At the ML-DFT (r2SCAN) level, PaCo9Si4 in I4/mcm shows a lead of parallel spins over the best other order of 22 meV per magnetic atom. According to ML-r²SCAN+rVV10, Mn4Te3Br2 in P-3m1 has a lead of parallel spins over the best other order of -102 meV per magnetic atom.